Estimates from a network trained on simulations for possibly hypothetical materials (not first-principles results):

Calculations on Ni(111) on TiO2-ended SrTiO3(001) (cubic perovskite structure) with ML-r2SCAN+rVV10 with HSE06 band edges yield an n-type SBH of 0.40 eV.
With ML-r2SCAN, we obtain for CaBeO2 in P-1 a static dielectric constant of 10.0.
Calculations on the (11-20) surface of LiIn6 in P63/m with ML-r2SCAN yield an electron work function of 3.88 eV.
With ML-DD-RSH-CAM, we obtain for Si on N's site in SrWON2 in P1 (remark: further charges may be stable) an ε(+/0) − Ev of 1.15 eV.
Calculations on Pb (111) on a BaO-terminated BaTiO₃ (001) (cubic perovskite structure) substrate with ML-r2SCAN+rVV10 with HSE06 band edges yield an n-type SBH of 1.90 eV.
With ML-r2SCAN with HSE06 band edges, we obtain for zirconium on the yttrium site in Sc₃YO₆ in Ia3̄ (remark: further charges may be stable) an ε(+/0) − Ev of 4.89 eV.
With ML-r2SCAN, we obtain for In₂Sr₃O₆ in I4/mmm (remark: without LO-TO splitting) a highest phonon wavenumber at q = 0 (without LO–TO splitting) of 626 cm^-1.
Calculations on the (301̄) surface of Mo₅Nb₅B₆ in Cm with ML-r2SCAN yield an E_surf of 3.25 J m⁻².
Calculations on Li on Ti's site in Sc2TiSnO6 in P63/mcm (in the growth that favours it most) with ML-r2SCAN with HSE06 band edges (remark: further charges may be stable) yield a formation energy with the Fermi level at midgap of 0.50 eV.
With ML-r2SCAN, we obtain for non-crystalline 56.6Ta₂O₅-20.4B₂O₃-23HfO₂ (mol%) (remark: a learned potential made the glass) a total dielectric constant (electronic + ionic) of 14.7.
With ML-r2SCAN, we obtain for a-Co₇₂B₂₁Fe₇ (remark: a learned potential made the glass) an E_form of 0.02 eV per atom.
With ML-r2SCAN, we obtain for Zn₃Rh₄Ti in P4/mmm a free-carrier plasma frequency of 4.62 eV.